BaLaAgTe₂Se (No. 115), at 300 K
functional: ML-r2SCAN+rVV10
four phonon percent of heat carrying phonons scattering: 9

VSrBi₂O₆ (No. 4), at 300 K
functional: ML-r2SCAN
four phonon percent of heat carrying phonons scattering: 12

Hf3GeO8 (Immm), at 300 K
functional: ML-r2SCAN
four phonon percent of heat carrying phonons scattering: 5.3

GdAsS₄ (No. 142), at 300 K
functional: ML-r2SCAN
four phonon percent of heat carrying phonons scattering: 6

La₂Hf₂O₅Te₂ (No. 139), at 300 K
functional: ML-r2SCAN+rVV10
four phonon percent of heat carrying phonons scattering: 6

MnZrSi₂O₇ (No. 5), at 300 K
functional: ML-r2SCAN
four phonon percent of heat carrying phonons scattering: 22

SrIn2Te2Se2 (Cm), at 300 K
functional: ML-r2SCAN+rVV10
four phonon percent of heat carrying phonons scattering: 14

NdAlO₃ (No. 15), at 300 K
functional: ML-r2SCAN
four phonon percent of heat carrying phonons scattering: 9